Estimates, from a fitted model

Columns: ML-estimated Poissons ratio; ML-estimated linear thermal expansion coefficient [10⁻⁶/K]; ML-estimated highest phonon frequency [cm-1]; ML-estimated bulk modulus [GPa]
Nd2Al2PbS7: 0.27, 12.0, 462, 53
GaW5 [Cmmm]: 0.31, 6.0, 255, 284
Ti0.98Ga0.02: 0.32, 8.7, 230, 105
Ti2Hf3I2O3: 0.25, 11.8, 516, 75
Fe6P [R-3m]: 0.32, 10.6, 394, 152
CaFe2As1.98P0.02: 0.33, 16.8, 282, 63
Y3GaN [Pm-3m]: 0.21, 9.2, 408, 97
GeBIr2: 0.36, 9.2, 597, 245
Be2Ge: 0.15, 9.8, 512, 101
Cu3FSe4: 0.34, 14.7, 312, 54
NaCuSbO4 [Cmc21]: 0.29, 12.7, 779, 85
Ba2NiSnGe2: 0.26, 15.6, 247, 46.0
Te0.98P0.02O2: 0.29, 16.1, 818, 49.7
Ti4N [R-3m]: 0.27, 8.0, 599, 154